compound	theory	remark	static relative permittivity
a-Mg₂₄Zn₁₅S₆₁	ML-r2SCAN	a learned potential made the glass	10.1
amorphous Si35Se58Ge7	ML-r2SCAN	a learned potential made the glass	7.17
amorphous In44Ta40Sn16 oxide	ML-r2SCAN	a learned potential made the glass	17.1
amorphous Hf63Ti20Zr17 oxide	ML-r2SCAN	a learned potential made the glass	21.6
a-(Ta₂O₅)₀.₅₀₄(TiO₂)₀.₄₂₅(Bi₂O₃)₀.₀₇₁	ML-r2SCAN	a learned potential made the glass	22.4
a-(SnO₂)₀.₈₈₉(Al₂O₃)₀.₀₈₃(In₂O₃)₀.₀₂₈	ML-r2SCAN	a learned potential made the glass	14.0
a-(HfO₂)₀.₈₅₆(La₂O₃)₀.₀₇(TiO₂)₀.₀₇₅	ML-r2SCAN	a learned potential made the glass	20.4
a-(ZrO₂)₀.₅(K₂O)₀.₁₆₃(SiO₂)₀.₂₂₁(TiO₂)₀.₁₁₆	ML-r2SCAN	a learned potential made the glass	12.8
a-(HfO₂)₀.₆(CaO)₀.₂₄(SiO₂)₀.₁₆	ML-r2SCAN	a learned potential made the glass	14.6
amorphous Sn30Zr26Bi26Nb18 oxide	ML-r2SCAN	a learned potential made the glass	21.3
amorphous In45Ga27Sn28 oxide	ML-r2SCAN	a learned potential made the glass	14.7
a-(Ta₂O₅)₀.₅₂₇(ZnO)₀.₄₇₃	ML-r2SCAN	a learned potential made the glass	17.9
a-(Al₂O₃)₀.₃₀₂(SnO₂)₀.₄₁₃(In₂O₃)₀.₁₇₅(Ga₂O₃)₀.₁₁₁	ML-r2SCAN	a learned potential made the glass	12.3
amorphous B47Ti43Zr10 oxide	ML-r2SCAN	a learned potential made the glass	13.6
a-(Ta₂O₅)₀.₅₄(Ga₂O₃)₀.₂₃(GeO₂)₀.₂₃	ML-r2SCAN	a learned potential made the glass	13.8
a-Ag₃Te₂₂S₇₅	ML-r2SCAN	a learned potential made the glass	11.9
amorphous Ge75Ga13Zn12 oxide	ML-r2SCAN	a learned potential made the glass	7.5
a-(WO₃)₀.₇₇(SiO₂)₀.₂₃	ML-r2SCAN	a learned potential made the glass	9.0
amorphous Ge57Ga26Zn17 oxide	ML-r2SCAN	a learned potential made the glass	9.1
a-Ag₁₃Sb₁₄Se₅₇S₁₆	ML-r2SCAN	a learned potential made the glass	19.2
amorphous Si47Ta35Al18 oxynitride with 37% N	ML-r2SCAN	a learned potential made the glass	10.9
a-Ba₂₆Ge₄₁Se₃₃	ML-r2SCAN	a learned potential made the glass	20.1
a-(Ta₂O₅)₀.₃₀₇(HfO₂)₀.₆₀₁(ZnO)₀.₀₉₂	ML-r2SCAN	a learned potential made the glass	18.6
a-Al₀.₆₃Si₀.₃₇O₀.₈₇₈N₀.₅₃₈	ML-r2SCAN	a learned potential made the glass	8.4
amorphous Fe92Zr8 oxide	ML-r2SCAN	a learned potential made the glass	16.4
a-(P₂O₅)₀.₅₈₇(SiO₂)₀.₄₁₃	ML-r2SCAN	a learned potential made the glass	4.72
a-(ZnO)₀.₈₂(SiO₂)₀.₁₈	ML-r2SCAN	a learned potential made the glass	10.6
a-P₀.₇B₀.₃O₁.₁₂₃N₀.₇₁₈	ML-r2SCAN	a learned potential made the glass	5.44
a-W₀.₅₇Zr₀.₄₃O₁.₀₅₃N₁.₀₁₁	ML-r2SCAN	a learned potential made the glass	22.9
amorphous Co58Zr42 oxide	ML-r2SCAN	a learned potential made the glass	18.9
amorphous Nb53Fe47 oxynitride with 53% N	ML-r2SCAN	a learned potential made the glass	26.6
a-(SnO₂)₀.₇₃₄(K₂O)₀.₂₆₆	ML-r2SCAN	a learned potential made the glass	11.3